Machine-learning estimates, not calculations

wurtzite AlN, one Sn atom in place of a host Al atom directly beside Fe substituting for Al; estimated HSE06; binding energy (positive if they attract) (between neutral defects) 1.95 eV
3C-SiC [F-43m], nearest-neighbor pair of a V_C vacancy and a niobium atom occupying a silicon site; surrogate HSE06; pair binding energy for a Fermi level at mid-gap 0.92 eV
ferroelectric orthorhombic HfO2, Ni interstitial adjacent to Y on the Hf sublattice; ML-predicted HSE06; stabilization energy of the pair in Y_Hf(-1) + Ni_i(+3) → Y_Hf–Ni_i(+2) 0.72 eV
molybdenite (MoS2) [P63/mmc], 1NN complex of a vacancy left by a missing Mo atom with one Si atom in place of a host Mo atom; surrogate HSE06; binding energy (positive if they attract) (Si_Mo(-1) + v_Mo(-1) → Si_Mo–v_Mo(-2)) 0.93 eV
α-quartz SiO2 [P3221], Ge on the Si sublattice directly beside the Fe_i defect; estimated HSE06; binding energy of the +1 complex 0.13 eV
HfSiO4 [I41/amd], Be occupying one Hf site paired with a single Na interstitial at nearest-neighbour distance; ML-HSE06; binding energy of the complex formed via Be_Hf(-2) + Na_i(-1) → Be_Hf–Na_i(-3) 0.32 eV
ZB GaAs, Ta_Ga substitution beside substitutional Ca on the Ga sublattice; surrogate HSE06; binding energy (positive if they attract) (Ca_Ga(-1) + Ta_Ga(+2) → Ca_Ga–Ta_Ga(+1)) 0.61 eV
InGaZnO4 [P2/m], In on O's site next to Sn on In's site, an ordered alloy; surrogate HSE06; reaction energy gain for In_O(+1) + Sn_In(+1) → In_O–Sn_In(+2) -0.04 eV
bulk 2H-WSe2, nearest-neighbor pair of a missing Se atom and a Li_W substitution; ML-HSE06; binding energy for Li_W(+1) + v_Se(0) → Li_W–v_Se(+1) 1.54 eV
rutile GeO2, Ti-on-Ge substitution immediately neighbouring one Ti atom in place of a host Ge atom; ML-HSE06; binding energy (positive if they attract) (Ti_Ge(0) + Ti_Ge(0) → Ti_Ge–Ti_Ge(0)) 0.09 eV
diamond-cubic Ge [Fd-3m], Zr on Ge's site next to interstitial Ni; ML-estimated HSE06; neutral complex dissociation energy 0.18 eV
zinc-blende ZnTe, F occupying one Te site and the Y-on-Zn substitution on neighbouring sites; ML-HSE06; binding energy (positive if they attract) (F_Te(-1) + Y_Zn(-1) → F_Te–Y_Zn(-2)) 1.11 eV